Formula	Symmetry	Theory	Remark	Result
LaCr3Pd12	P4/mmm	ML-DFT (r2SCAN)	-	E_f -0.3 eV atom⁻¹
amorphous Si68Al25Cu7 oxide	-	ML-r2SCAN+rVV10	a learned potential made the glass	modulus of elasticity 75 GPa